Approximate values: calculated results with some random noise added.

Here the metastable charge-state transition level (+4/+3) under the CBM for a complex of O-site N and a vacancy on the O sublattice in cubic diindium trioxide (remark: the host may rearrange around N_O–v_O(+4)) is given by approximate HSE06 hybrid DFT as about 1.98 eV.
The approximate HSE06 hybrid DFT prediction for the three-dimensional migration energy of migration of the Ru interstitial in carborundum (F-43m, 3C, 2+ charge state) is about 3.73 eV.
The charge-state transition level (+3/+2) referenced to the VBM obtained with approximate PBE0 for a complex of Mg-site B and Mg-site Ti in periclase (magnesium monoxide) (remark: B_Mg–Ti_Mg can rearrange into a lower defect) is 3.03 eV.
If approximate r²SCAN+rVV10 with HSE06 band edges is used for a Cu2WS4/GaSe van der Waals heterostructure, the resulting conduction band lineup (top layer measured from the bottom layer) is -0.65 eV.
The approximate HSE06 hybrid DFT value of the metastable charge-state transition level (+1/0) under the CBM for a complex of N-site P and F in an interstitial position in wurtzite gallium mononitride is 1.62 eV.
In this work, the association energy for neutral defects (positive = bound) for a complex of Ga-site Mg and N-site P in wurtzite gallium mononitride (remark: Mg_Ga–P_N can rearrange into a lower defect) at the approximate HSE06 hybrid DFT level is 0.67 eV.
Within the approximate r2SCAN meta-GGA approximation, the E(Si site, 6th atomic layer of Si) − E(main interface site) for a substitutional Be impurity (Ge or Si site) at the Ge-on-Si(111) interface (1.95·10¹⁴ at./cm²) takes the value 1.11 eV.
For Mg on Hf's site next to N on O's site in HfO2 (Pca21) (remark: the host may rearrange around Mg_Hf(0)), the association energy for Mg_Hf× + N_O••• ⇌ (Mg_Hf-N_O)••• (positive = bound) expected from approximate r2SCAN meta-GGA is 3.72 eV.
For Zn in place of Ge at the interface of GaAs on Ge(001) (1.55×10¹⁴ per cm²), we find the approximate HSE06 hybrid DFT relative energy E_rel on an interior Ge lattice site (main interface site taken as zero) to be about 0.74 eV.
